# Learned estimates of DFT results for real and hypothetical materials

compound & method & remark & Φ_Bn [eV] \\
\hline
CaAu₅/aluminum nitride (0001̄) stack & ML-r²SCAN with HSE06 band edges & this method failed a lab check & 2.5 \\
ZrCr2 on CdTe(001) & ML-r²SCAN with HSE06 band edges & this method failed a lab check & 0.4 \\